Predictions of a model fitted to DFT (not calculations).

ML-r²SCAN+rVV10 with HSE06 band edges predicts that a film of LaCd(110) (Pm$\bar{3}$m) on TiNb$_3$O$_6$(10$\bar{1}$1) (R$\bar{3}$) (remark: this method failed a lab check) has an n-type SBH of 0.43 eV.
ML-r²SCAN+rVV10 with HSE06 band edges predicts that a film of CuAl$_2$(110) (I4/mcm) on Ca$_3$VN$_3$(100) (Cmcm), coincidence cell 2 (remark: this method failed a lab check) has an n-type SBH of 0.90 eV.
ML-r²SCAN+rVV10 with HSE06 band edges predicts that a film of TaSi$_2$(0001) (P6$_4$22) on CuNbO$_3$(110) (C2/m) (remark: this method failed a lab check) has an n-type SBH of 0.51 eV.
ML-r²SCAN+rVV10 with HSE06 band edges predicts that a film of TiB$_2$(0001) (P6/mmm) on Rb$_2$O(110) (Fm$\bar{3}$m), coincidence cell 3 (remark: this method failed a lab check) has an n-type SBH of 1.08 eV.